| formula | space group | method | remark | maximum zone-center phonon frequency (no LO-TO splitting) [cm⁻¹] |
|---|---|---|---|---|
| Ag2BiGeO5 | P4/nmm | ML-r²SCAN+rVV10 | without LO-TO splitting | 726 |
| Sc6WO12 | R-3 | ML-r2SCAN meta-GGA | without LO-TO splitting | 833 |
| Sc2B4O9 | #2 | ML-r2SCAN meta-GGA | without LO-TO splitting | 1363 |
| ZnCaAs2O7 | #14 | ML-r2SCAN meta-GGA | without LO-TO splitting | 931 |
| Na2FeS3 | P21 | ML-r2SCAN meta-GGA | without LO-TO splitting | 409 |
| C3H7MnNO6 | Pna21 | ML-r²SCAN+U | without LO-TO splitting | 3553 |
| Sr2ZnSi2O7 (strontium zinc silicate) | #113 | ML-r2SCAN meta-GGA | without LO-TO splitting | 1016 |
| Al4Co3Li | #123 | ML-r2SCAN meta-GGA | without LO-TO splitting | 449 |
| SnSrLi2S4 | #121 | ML-r2SCAN meta-GGA | without LO-TO splitting | 386 |
| MoNbHf8C10 | #22 | ML-r2SCAN meta-GGA | without LO-TO splitting | 712 |
| Y3FeO6 | #5 | ML-r2SCAN meta-GGA | without LO-TO splitting | 629 |
| PdNi7Mg24O32 | #221 | ML-r²SCAN+U+rVV10 | without LO-TO splitting | 625 |
| Sc2CaTe4 | #10 | ML-r²SCAN+rVV10 | without LO-TO splitting | 254 |
| Au12Zn6Sc2Sr | #8 | ML-r2SCAN meta-GGA | without LO-TO splitting | 218 |
| Zn2Nb3Hf9P7 | #127 | ML-r2SCAN meta-GGA | without LO-TO splitting | 402 |
| Zr3Y4O12 | #1 | ML-PBE0 | without LO-TO splitting | 709 |